Learned estimates of DFT results.

According to ML-r²SCAN, MnMo on amorphous HfSiO4 (remark: a learned potential made the glass; this method failed a lab check) has an eWF of 4.20 eV.
According to ML-r²SCAN+rVV10 with HSE06 band edges, the Rh(111)–ML SnO interface (remark: this method failed a lab check) has an n-type barrier height of 1.81 eV.
According to ML-r²SCAN, Ge and Cu on each other's sites in Sr2CuGe2OS6 (P-421m) (charge: 0) has an energy required to interchange two atoms on nearby lattice sites of 1.69 eV.
At the ML-HSE level, CdSiGa<sub>2</sub> (I4<sub>1</sub>/amd) shows a predicted electronic band gap of 0.00 eV.
According to ML-r²SCAN, WSO6 (R-3) has an electronic dielectric constant of 5.78.
According to ML-r²SCAN+rVV10, Sn(100) on top of Ti<sub>2</sub>N(110) (anti-rutile type) (remark: this method failed a lab check) has a work of separation W<sub>sep</sub> of 2.71 J m⁻².
According to ML-r²SCAN, a (001)-oriented surface of Mo<sub>2</sub>PrSi<sub>2</sub>C (P4/mmm) has a vacuum work function of 2.63 eV.
According to ML-RPBE, a (10-10)-oriented surface of SnAg (P6<sub>3</sub>/mmc) has a RPBE ΔE<sub>ads</sub>(*H) of 0.37 eV.
According to ML-r²SCAN+rVV10, bilayer Ta3GaTe6 (remark: this method failed a lab check) has an ideal work of separation of 0.342 J m⁻².
According to ML-r²SCAN with HSE06 band edges, Hf on Si's site in HfSiO4 (I41/a) (in the growth that favours it most) (remark: further charges may be stable) has a defect formation energy at mid-gap of 1.27 eV.
According to ML-HSE, AcYCs<sub>2</sub>S<sub>4</sub> (Pm) has a predicted electronic band gap of 3.19 eV.
At the ML-HSE level, the Ni<sub>Cu</sub> defect in HgCuRbGeS<sub>2</sub>O<sub>2</sub> (Cc) (remark: further charges may be stable) shows a (0/1+) thermodynamic transition level above the valence band edge of 1.03 eV.